Wherever a method is named below, the value is a machine-learned estimate of what it would give, not a calculation or measurement. Some random noise has been added.

The predicted interstitial binding energy (relative to the existing neutral cluster and a distant neutral interstitial, positive if bound) for an extra Nb atom between lattice sites trapped by the SbV cluster in diamond cubic Si (Fd-3m), using surrogate HSE, is about 3.0 eV.
Note that the surrogate HSE association energy for neutral defects (> 0 is attractive) for Se at a substitutional site next to W in an interstitial position in elemental silicon (Si) is 0.8 eV.
We consider the defect in diamond-cubic germanium (Fd-3m, cubic) made by adding an extra W atom between lattice sites to a complex of one vacancy and two Mg on adjoining lattice sites, for which the surrogate HSE capture energy (drop in energy on adding one neutral interstitial to the neutral cluster) is 2.60 eV.
The surrogate HSE result for the total association energy (energy released when the vacancy and all dopants come together, all species neutral) of the N3MgV complex in Si is 8.61 eV.
Note on Ag on Ge's site next to Cr on Si's site in zinc-blende SiGe (F-43m, an ordered alloy): binding energy (positive if they attract) (between neutral defects) with surrogate HSE is about 0.49 eV.
We report the surrogate HSE stepwise interstitial binding energy for a monovacancy with one S substituted in its first shell in diamond cubic Si (Fd-3m) after capturing an extra N atom between lattice sites (remark: all defects neutral) as 4.42 eV.
Question: For a complex of Na in an interstitial position and a substitutional Mg atom in α-Ge, what is the binding energy (positive if they attract) (between neutral defects) in surrogate HSE? Answer: about 1.5 eV.
